Machine-learning estimates, not calculations

the Ni3B(001) (Pnma)/AgInS2(110) (I-42d) interface was studied in estimated r2SCAN+rVV10 (remark: this method failed a lab check: work of separation), where its work of separation (WoS) equals 2.11 J/m2.

Within estimated r2SCAN+rVV10, the Re(10-10) (P63/mmc)/TiO2(112) (I41/amd) interface (remark: this method failed a lab check: work of separation) is found to have a work of separation (WoS) of 1.61 J/m2.

the Sn(110) (I41/amd)/La4O4Se3(100) (Amm2) interface was studied in estimated r2SCAN+rVV10 (remark: this method failed a lab check: work of separation), where its work of separation (WoS) equals 0.59 J/m2.

Within estimated r2SCAN+rVV10, the LaCuO3(01-12) (R-3c)/Mo(110) (Im-3m) interface is found to have a work of separation (WoS) of 5.8 J/m2.

the TbN(100) (Fm-3m)/MgBe2N2(0001) (P-3m1) interface was studied in estimated r2SCAN+rVV10, where its work of separation (WoS) equals 1.13 J/m2.

Within estimated r2SCAN+rVV10, P63/mmc Co(10-11) on Fm-3m LaSb(100) is found to have a work of separation (WoS) of 2.18 J/m2.

the PdGe(101) (Pnma)/VP(10-10) (P63/mmc) interface was studied in estimated r2SCAN+rVV10, where its work of separation (WoS) equals 2.02 J/m2.

Within estimated r2SCAN+rVV10, the TaC(100) (Fm-3m)/Mo3B2(100) (P4/mbm) interface is found to have a work of separation (WoS) of 4.23 J/m2.